Output of a DFT surrogate for possibly hypothetical materials (not calculations)

Q: What does ML-DFT-r2SCAN give for La$_5$Rh$_2$ (C2/c)?
A: The formation enthalpy is -0.53 eV atom⁻¹.

Q: What does ML-DFT-r2SCAN give for Ir$_3$NbZn$_2$ (P$\bar{3}$m1)?
A: The formation enthalpy is -0.48 eV atom⁻¹.

Q: What does ML-r2SCAN+U give for MoNa$_3$O$_6$Sr$_2$ (Cm)?
A: The formation enthalpy is -2.33 eV atom⁻¹.

Task: estimate the ML-r2SCAN+rVV10 result for Al$_{15}$Sb$_{12}$Te$_{12}$Y$_5$ (P6$_3$/mmc).
Answer: formation enthalpy -0.64 eV atom⁻¹

Q: What does ML-DFT-r2SCAN give for MnPd$_2$Sn (Pm$\bar{3}$)?
A: The formation enthalpy is -0.49 eV atom⁻¹.

Task: estimate the ML-r2SCAN+U+rVV10 result for CoI$_6$V (C2/m).
Answer: formation enthalpy -0.39 eV atom⁻¹

Task: estimate the ML-HSE06+D3 result for Au3Ga(VO2)4(VO3)16 (P-1).
Answer: formation enthalpy -2.09 eV atom⁻¹

Task: estimate the ML-r2SCAN+rVV10 result for C16H14INS (P-1).
Answer: formation enthalpy 0.02 eV atom⁻¹

Task: estimate the ML-DFT-r2SCAN result for Ca4Mg18Al7Co6Ag (Cm).
Answer: formation enthalpy -0.06 eV atom⁻¹

Task: estimate the ML-DFT-r2SCAN result for Ga$_2$MgY$_2$ (Cm).
Answer: formation enthalpy -0.59 eV atom⁻¹

Q: What does ML-r2SCAN+rVV10 give for AsSe$_3$Tl$_3$ (Cm)?
A: The formation enthalpy is -0.32 eV atom⁻¹.

Q: What does ML-DFT-r2SCAN give for Fe$_7$Ir$_3$Zn$_{10}$ (Cm)?
A: The formation enthalpy is -0.09 eV atom⁻¹.

Task: estimate the ML-r2SCAN+rVV10 result for As$_4$InNpSi (P$\bar{1}$).
Answer: formation enthalpy -0.43 eV atom⁻¹

Task: estimate the ML-r2SCAN+rVV10 result for GeLa$_8$Pd$_{14}$Se$_{35}$Zr$_7$ (Fm$\bar{3}$m).
Answer: formation enthalpy -1.29 eV atom⁻¹

Q: What does ML-DFT-r2SCAN give for Na$_2$NpO$_6$Sc (R$\bar{3}$)?
A: The formation enthalpy is -2.81 eV atom⁻¹.

Task: estimate the ML-DFT-r2SCAN result for SrLa3GaS3 (P-3m1).
Answer: formation enthalpy -1.96 eV atom⁻¹